Machine-learning estimates, not calculations

According to estimated r2SCAN+rVV10, a P4/mmm MnPt(110)/Fm-3m Cu(110) stack has a work of separation of 3.15 J/m².
According to estimated r2SCAN+rVV10, an I4/mcm Nb5Ge3(211)/Cmcm CaAg(010) stack has a work of separation of 1.84 J/m².
According to estimated r2SCAN+rVV10, a P2_13 RuSi(100)/P2_1/c NdPO4(010) stack has a work of separation of 0.72 J/m².
At the estimated r2SCAN+rVV10 level, Im-3m Na(100) on P4/mmm CuAu(001) shows a work of separation of 1.39 J/m².
According to estimated r2SCAN+rVV10, a Pbcn Mo2C(111)/Fm-3m Ir2P(100) stack has a work of separation of 5.21 J/m².
At the estimated r2SCAN+rVV10 level, a P4/nmm NdOBr(001)/Pnma CsPbBr3(010) stack shows a work of separation of 0.31 J/m².
At the estimated r2SCAN+rVV10 level, Pnma Ni2Si(001) on Fd-3m HfMo2(100) shows a work of separation of 5.01 J/m².
At the estimated r2SCAN+rVV10 level, Sn(100) bonded to YAlO3(001) (remark: this method failed a lab check: a work of adhesion's change between two substrates) shows a work of separation of 0.6 J/m².
At the estimated r2SCAN+rVV10 level, a P2_1/m Ta2Se3(10-1)/R-3m CdCl2(0001) stack (remark: this method failed a lab check: work of separation) shows a work of separation of 0.25 J/m².
According to estimated r2SCAN+rVV10, Pd(111) on YAlO3(001) (orthorhombic perovskite structure) (remark: this method failed a lab check: a work of adhesion's change between two substrates) has a work of separation of 1.5 J/m².
According to estimated r2SCAN+rVV10, a P-3m1 Ti2O(01-11)/Pm-3m YAg(110) stack has a work of separation of 2.15 J/m².
According to estimated r2SCAN+rVV10, Fd-3m Pd13Te3(111) on Pm-3m Fe4N(111) has a work of separation of 3.54 J/m².
According to estimated r2SCAN+rVV10, an Im-3m Fe(110)/R-3m NaYS2(10-14) stack (remark: this method failed a lab check: work of separation) has a work of separation of 1.39 J/m².
According to estimated r2SCAN+rVV10, Cmcm NiB(010) on I-43d Bi4Ge3O12(110) (remark: this method failed a lab check: work of separation) has a work of separation of 1.12 J/m².
At the estimated r2SCAN+rVV10 level, Ce(111) bonded to Mo2B(101) (remark: this method has passed no lab check, and failed one on pairs that react) shows a work of separation of 3.73 J/m².
At the estimated r2SCAN+rVV10 level, Pm-3m Cu3Au(111) on P-6m2 LiPd(0001) shows a work of separation of 3.06 J/m².